All results below come from a machine-learned surrogate that estimates what the named method would give; none is a calculation or measurement. Some random noise has been added.

For reference, the ML-HSE capture energy (drop in energy on adding one neutral interstitial to the neutral cluster) for the Ti interstitial bound to the dopant-decorated vacancy PV in diamond cubic silicon (Fd3̄m) is about 3.0 eV.
Using ML-HSE, we find that the binding energy of the complex (neutral defects, positive if bound) for Hf-site Nb adjacent to a W interstitial (Nb<sub>Hf</sub>–W<sub>i</sub>) in ferroelectric orthorhombic HfO<sub>2</sub> is 1.4 eV.
The ML-r²SCAN relaxed separation work (lower of the values for leaving the impurity on the film or on the substrate) for a layer of NiAl(110) on a substrate of ReB2(10-10) (rhenium diboride structure) with O impurities at 4.6e14 cm⁻² sandwiched between them (remark: not checked against measurements) is about 2.16 J/m2.
Based on ML-HSE, the E_bind (neutral defects, positive = bound) for the Liᵢ-Ruᵢ associate in zinc(II) selenide is estimated at about 0.7 eV.
The ML-HSE value of the pairing energy for neutral pair from neutral constituents (positive if bound) for a complex of tantalum substituting for germanium and sulfur in an interstitial position in zinc-blende SiGe (ordered arrangement of the alloy atoms) is 1.54 eV.
The table lists the ML-r²SCAN+rVV10 interfacial work of separation for Cu(001) on Ta3N5(110) (pseudobrookite structure) with S at 6.2 atoms per nm² between them (remark: this method failed its lab check) as 0.6 J/m2.
Within ML-r²SCAN, the interfacial work of separation (both surfaces relaxed, impurity retained by the one that binds it more strongly) for the interface between Li(110) and ZrN(001) (rock salt structure) containing 6.7e14 F atoms per square centimetre (remark: not checked against measurements) comes to 1.3 J/m2.
Using ML-HSE, we find that the association energy (> 0 is attractive) for neutral pair from neutral constituents for a B–Fe defect pair (B_i–Fe_i) in zinc-blende cadmium telluride is 3.4 eV.
For Si on Zn's site next to interstitial Li in ZnTe (F-43m), the binding energy Eb (energy cost of separating the pair) for neutral pair from neutral constituents expected from ML-HSE is 0.4 eV.
If you need the interface segregation energy (lowest-energy interface site minus semiconductor bulk site) for a single Au interstitial at the interface between ScPd2Ga (relaxed from COD 1523491) and Si(001) (remark: an idealized interface), ML-r²SCAN gives about -1.84 eV.
When an interstitial Fe atom at the junction of ScTaO4 and Si(001) (remark: an idealized interface; a learned potential made the glass) is treated with ML-r²SCAN, the segregation energy (final minus initial energy as the dopant leaves the semiconductor interior for the best interface site) is about 0.0 eV.
Next is the Nb interstitial at the interface of Ge(111) with an overlayer of MoSi2 (remark: an idealized interface), where ML-r²SCAN puts the interface segregation energy (lowest-energy interface site minus semiconductor bulk site) at about -2.8 eV.
The value we adopt for the ML-r²SCAN work of separation (relaxed separated slabs minus the joined interface, per unit area, with the impurity on its preferred side) of a layer of Sn(100) on a substrate of Li2O(111) (antifluorite structure) with an amount of S equivalent to 1.33 ML sandwiched between them (remark: not checked against measurements) is 0.2 J/m2.
